Dy₂O₃–GaN interface / ML-r²SCAN with hybrid band edges (remark: a learned potential made the glass; this method failed a lab check; 4f levels left out) / conduction band offset ΔEc (positive if lower in GaN) 1.20 eV
hexagonal Sc₃B₅Bi(101̄0) surface in P6̄m2 / an ML model of the study of adsorption in HSE06+D4 (starting from r²SCAN's structures) / HSE06-D4 adsorption energy of CO -2.33 eV
monoclinic Sr₂ZnBiN in P2₁/m / ML-r²SCAN+rVV10 / electron effective mass m* 0.71 m0
solid solution of manganese in silver at a temperature of 800 K / ML-r2SCAN / free energy of grain boundary segregation -0.01 eV
junction between β-Al₀.₇₅In₀.₅Ga₀.₇₅O₃ and β-Al₀.₂₅In₀.₂₅Ga₁.₅O₃, strained to β-Ga₂O₃ (2̄01) / an ML model of a dielectric-dependent hybrid + SOC (remark: this method failed a lab check) / valence band offset ΔEv (positive if lower in β-Al₀.₂₅In₀.₂₅Ga₁.₅O₃) 0.17 eV
hexagonal Ca₂BiAt in P6₃/mmc / ML-r²SCAN and r²SCAN+rVV10 / ion-clamped dielectric constant 7.44
monoclinic GeSb₄S₇ in P2₁/m, C interstitial (Cᵢ), defect formation energy minimized over growth conditions / ML-r²SCAN+rVV10 with HSE06 band edges (remark: further charges may be stable) / defect formation energy at mid-gap 2.81 eV
SrY2InO in P4/mmm / ML-r2SCAN / electron-phonon resistivity at 300 K 34.5 μΩ cm
orthorhombic Mn₉Ga₆Fe₂Cu₃(100) surface in Pnnm / ML-r2SCAN / γ_surf 1.49 J/m2
In(101)–Ga₂O₃(010) (β-gallia structure) interface / ML-r²SCAN+rVV10 with HSE06 band edges / n-type Schottky barrier height 0.99 eV
junction between Ge and Al₀.₅₆₂₅Ga₀.₄₃₇₅As₀.₈₁₂₅Sb₀.₁₈₇₅, strained to Si₀.₇₅Ge₀.₂₅ (001) / ML-HSE06 + SOC (remark: this method failed a lab check) / conduction band offset ΔEc (positive if lower in Ge) -0.06 eV
cubic MoN₂ in Fd3̄m, substitutional Nb impurity at the Mo site (Nb(Mo)) / ML-HSE06 (remark: further charges may be stable) / (0/−) thermodynamic transition level above the valence band edge 0.27 eV